Rough figures, taken from calculations and perturbed at random

Within approximate HSE06, strontium substituting for hafnium beside tin on the hafnium site in monoclinic HfO2 is found to have a pair binding energy for a Fermi level at mid-gap of 0.32 eV.